Calculated results with some random noise added

- polar orthorhombic HfO2, P in interstitial configuration in the +5 charge state: approximate r2SCAN migration energy (along [0 0 1]) 1.04 eV
- 4H-SiC, F substituting for C paired with substitutional Al on the Si site at nearest-neighbour distance: approximate HSE06 binding energy (positive if they attract) (Al_Si(-1) + F_C(+1) → Al_Si–F_C(0)) 1.52 eV
- Si-I, Si vacancy as a nearest neighbour of the Li interstitial: approximate HSE06 (remark: the atom fills the vacancy) energy of the +1/0 transition above the valence band top -0.09 eV
- Al2O3, Sb atom at an interstitial site [-1], corundum: approximate r2SCAN (remark: In r2SCAN a form with the displaced host atom further from the guest, or the host further rearranged, lies up to 0.2 eV below the lowest compact form) migration energy (in all three dimensions) 1.15 eV
- wurtzite AlN, nearest-neighbor pair of S at a N site and O at a N site: approximate HSE06 fixed-charge binding energy for O_N(+1) + S_N(+1) → O_N–S_N(+2) -0.48 eV